Machine-learning estimates, not calculations

Task: estimate the surrogate r2SCAN+rVV10 result for C2/m As2Te3(001) on P-3m1 Ge2As2Te5(0001).
Answer: work of interfacial separation 0.3 J m-2

Task: estimate the surrogate r2SCAN+rVV10 result for dinickel silicide (100)/LaPb₃(110).
Answer: work of interfacial separation 2.32 J m-2

Q: What does surrogate r2SCAN+rVV10 give for Cu₆Sn₅(001)/La₃TaO₇(001) (remark: this method failed a lab check: work of separation)?
A: The work of interfacial separation is 1.17 J m-2.

Task: estimate the surrogate r2SCAN+rVV10 result for dimolybdenum nitride (001)/pentavanadium trisilicide (110).
Answer: work of interfacial separation 4.34 J m-2

Q: What does surrogate r2SCAN+rVV10 give for ditantalum silicide (112)/aluminum(100)?
A: The work of interfacial separation is 3.33 J m-2.

Task: estimate the surrogate r2SCAN+rVV10 result for ZrNi₃(0001)/Ag₂BaS₂(0001) (remark: this method failed a lab check: work of separation).
Answer: work of interfacial separation 1.91 J m-2

Task: estimate the surrogate r2SCAN+rVV10 result for Cr₅B₃(112)/ruthenium aluminide (111).
Answer: work of interfacial separation 5.38 J m-2

Q: What does surrogate r2SCAN+rVV10 give for PrMg₂(110)/thorium monophosphide (100)?
A: The work of interfacial separation is 1.63 J m-2.